Formula; Space group; Method; Optical reflectivity R at 633 nm [%]
La2ZnIn3Ag6; I4/mmm; ML-r2SCAN; 63.8